Estimated by a model fitted to DFT

ML-predicted HSE06 predicts that Cr in an interstitial position next to C at the O position in o-hafnium dioxide (Pca2_1) (remark: shallow levels aren't counted) has an E(2+/4+) - E_VBM of 2.5 eV.